SrMg14NiO16 (No. 8) by ML-hybrid DFT (HSE06) -> predicted band-gap energy 4.59 eV
AgGa4S7 (No. 31) by ML-hybrid DFT (HSE06) -> predicted band-gap energy 0.13 eV